Machine-learning estimates, not calculations

Task: estimate the ML-estimated r²SCAN+rVV10 result for Pm-3m ThRh₃ (100) with a P6/mmm ThNi₂ (10-11) overlayer.
Answer: work of separation 4.4 J/m²

Task: estimate the ML-estimated r²SCAN+rVV10 result for Ce(111) on Ca-ended CaSnO3(010) (orthorhombic perovskite structure) (remark: this method failed a lab check: a work of adhesion's change between two substrates).
Answer: work of separation 1.6 J/m²

Q: What does ML-estimated r²SCAN+rVV10 give for R-3 Mo3Te4(10-11) on Pbcn AlTaO4(010) (remark: this method failed a lab check: work of separation)?
A: The work of separation is 0.49 J/m².

Q: What does ML-estimated r²SCAN+rVV10 give for Fd-3m PrPt₂ (100) with an I4/mcm titanium diantimonide (101) overlayer?
A: The work of separation is 2.61 J/m².

Task: estimate the ML-estimated r²SCAN+rVV10 result for P-43m copper tantalum telluride (110) with a Pmmn chromium sulfide bromide (001) overlayer.
Answer: work of separation 0.22 J/m²

Task: estimate the ML-estimated r²SCAN+rVV10 result for P6/mmm tantalum diboride (10-11) with a P6₃/mmc thulium (10-11) overlayer.
Answer: work of separation 3.48 J/m²

Task: estimate the ML-estimated r²SCAN+rVV10 result for Pnna GeAsSe (001) with a Fm-3m lanthanum monotelluride (100) overlayer (remark: this method failed a lab check: work of separation).
Answer: work of separation 0.99 J/m²

Q: What does ML-estimated r²SCAN+rVV10 give for Fm-3m manganese sulfide (100) with a Pnma Pd₃B (001) overlayer (remark: this method failed a lab check: work of separation)?
A: The work of separation is 1.36 J/m².

Task: estimate the ML-estimated r²SCAN+rVV10 result for I4/mmm Gd₂BiO₂ (101) with an I4₁/amd tin (110) overlayer.
Answer: work of separation 0.79 J/m²

Task: estimate the ML-estimated r²SCAN+rVV10 result for P42/n Nb3Si(100) on Fm-3m YB12(100).
Answer: work of separation 4.48 J/m²

Task: estimate the ML-estimated r²SCAN+rVV10 result for Pnma palladium monosilicide (111) with a Pmmn copper monotelluride (001) overlayer.
Answer: work of separation 0.86 J/m²

Task: estimate the ML-estimated r²SCAN+rVV10 result for I4/m Hf₅Te₄ (110) with a P-6m2 zirconium monotelluride (10-11) overlayer.
Answer: work of separation 1.56 J/m²

Q: What does ML-estimated r²SCAN+rVV10 give for Cmcm yttrium monosilicide (001) with a P6₃/mmc scandium monotelluride (10-10) overlayer?
A: The work of separation is 0.72 J/m².

Task: estimate the ML-estimated r²SCAN+rVV10 result for I4/mmm Sr₂ZnN₂ (110) with an I4/mmm Gd₂BiO₂ (001) overlayer (remark: this method failed a lab check: work of separation).
Answer: work of separation 1.81 J/m²

Task: estimate the ML-estimated r²SCAN+rVV10 result for I4/mmm Ca4Sb2O(001) on Pnma GaO2H(100).
Answer: work of separation 0.91 J/m²

Q: What does ML-estimated r²SCAN+rVV10 give for Fm-3m platinum (110) with a P4/mmm Sr₂Nb₅O₉ (001) overlayer?
A: The work of separation is 2.66 J/m².

Task: estimate the ML-estimated r²SCAN+rVV10 result for P-3m1 calcium magnesium nitride (10-11) with a P-4m2 Si₃Ge (210) [diamond structure (310)] overlayer.
Answer: work of separation 1.88 J/m²

Task: estimate the ML-estimated r²SCAN+rVV10 result for Fd-3m LaRh₂ (110) with a Fm-3m diiridium phosphide (110) overlayer.
Answer: work of separation 3.77 J/m²

Q: What does ML-estimated r²SCAN+rVV10 give for P2₁3 cobalt monosilicide (111) with a Fd-3m LaRh₂ (111) overlayer?
A: The work of separation is 3.47 J/m².

Q: What does ML-estimated r²SCAN+rVV10 give for P6₃/mmc CaIn₂P₂ (10-12) with a Fddd titanium digermanide (111) overlayer (remark: this method failed a lab check: work of separation)?
A: The work of separation is 1.25 J/m².

Task: estimate the ML-estimated r²SCAN+rVV10 result for Fm-3m tin telluride (100) with a Fddd scandium(III) selenide (001) overlayer.
Answer: work of separation 0.48 J/m²

Q: What does ML-estimated r²SCAN+rVV10 give for P4/mbm V3B2(201) on Fm-3m YSe(100)?
A: The work of separation is 2.04 J/m².

Task: estimate the ML-estimated r²SCAN+rVV10 result for Pmc2₁ AlInN₂ (100) [wurtzite (11-20)] with a P6₃/mmc copper scandium oxide (11-22) overlayer.
Answer: work of separation 2.49 J/m²

Q: What does ML-estimated r²SCAN+rVV10 give for R-3m PtCoO2(01-12) on P63mc AlN(0001)B (remark: this method failed a lab check: work of separation)?
A: The work of separation is 2.23 J/m².